Estimates from a network trained on simulations for known or invented materials.

When the titanium disilicide (001) (Fddd)/orthorhombic cesium lead bromide (010) interface is calculated with ML-r2SCAN+rVV10 with HSE06 band edges (remark: this method failed a lab check), the n-type Schottky barrier is 0.58 eV. When As₃₀Sb₅Se₃₈S₂₇ glass (at.%) is calculated with ML-r2SCAN+D3 (remark: a learned potential made the glass), the estimated Eg excluding tail states is 1.73 eV. When (SiO₂)₀.₅₂₈(Y₂O₃)₀.₂₂₇(MgO)₀.₂₄₅ glass is calculated with an ML model of a learned potential, the density is 3.68 g/cc. When GaHg₂Te₃I (Cm) (temperature: 300) is calculated with ML-r2SCAN+rVV10, the lattice contribution to the thermal conductivity at 300 K (directional average, single isotope per element, r2SCAN + BTE) is 0.58 W m⁻¹ K⁻¹. We ran ML-r2SCAN+rVV10 on N₆₀Ti₄₀ glass (ρ = 2.513 g/cm³) (remark: a learned potential made the glass) and found that its ΔEf is -1.52 eV/atom. When an InAs₁₋ₓPₓ (x = 0.75)/InₓAl₁₋ₓSb (x = 0.4375) heterostructure on a (001) InP substrate is calculated with ML-HSE06 with spin–orbit coupling (remark: this method failed a lab check), the ΔEc (In₀.₄₃₇₅Al₀.₅₆₂₅Sb relative to InAs₀.₂₅P₀.₇₅) is 0.67 eV. When GaPt/a-ZrO₂ is calculated with ML-r2SCAN (remark: a learned potential made the glass; this method failed a lab check), the EWF is 4.20 eV. We ran ML-r2SCAN on Cr5Ge (Cmmm) and found that its Drude plasma frequency is 2.40 eV. When Ho₃O₇As (C2/m) is calculated with ML-HSE06 (remark: 4f levels left out), the estimated band-gap energy is 5.35 eV. When V₂Pt₃S₈ (Pbam) is calculated with ML-r2SCAN+rVV10, the B0 is 45.5 GPa. We ran ML-HSE06 on Si₀.₅₇Y₀.₂₃Al₀.₂O₁.₆₂₉N₀.₁₀₄ glass (remark: a learned potential made the glass) and found that its estimated band gap including tail states is 5.18 eV. When Ge15Ir4Pt2Rh9 (R-3m) is calculated with ML-r2SCAN, the B0 is 184 GPa.